Compound, Symmetry, Theory, Result
Cu₂MnHfS₄, "Pnma, No. 62", ML-HSE, electronic permittivity 7.43
RbCrO₃Cl, "P2₁/c, No. 14", ML-r²SCAN, electronic permittivity by r2SCAN 2.64
InFeP₂, "R3m, No. 160", ML-HSE, electronic permittivity 13.1
LiZnPS₄·Ga₂S, "Pna2₁, No. 33", ML-HSE, electronic permittivity 5.32